Machine-learning estimates, not calculations

| crystal | theory | remark | ideal work of separation [J/m^2] |
|---|---|---|---|
| tetragonal CuGaSe2(110) with a hexagonal PtSn(10-10) overlayer | ML-predicted r2SCAN+rVV10 | this method failed a lab check: work of separation | 1.18 |
| Fm-3m Pt(100) on Im-3m K(110) | ML-predicted r2SCAN+rVV10 | - | 1.75 |
| trigonal BaSb2O6(10-12) with a cubic YIr2(100) overlayer | ML-predicted r2SCAN+rVV10 | this method failed a lab check: work of separation | 2.98 |
| hexagonal MnTe(10-10) with a tetragonal BaAl2Te4(100) overlayer | ML-predicted r2SCAN+rVV10 | - | 0.29 |
| orthorhombic Ru5Si3(010) with an orthorhombic Y3Ge4(001) overlayer | ML-predicted r2SCAN+rVV10 | - | 3.3 |
| cubic GaAs(111)B with a tetragonal Ni2B(110) overlayer | ML-predicted r2SCAN+rVV10 | this method failed a lab check: work of separation | 3.13 |
| C2/m CoGe(001) on Pm-3m TaIr3(110) | ML-predicted r2SCAN+rVV10 | - | 5.07 |
| body-centered cubic Ta(110) with a hexagonal ZrNi3(10-10) overlayer | ML-predicted r2SCAN+rVV10 | - | 4.86 |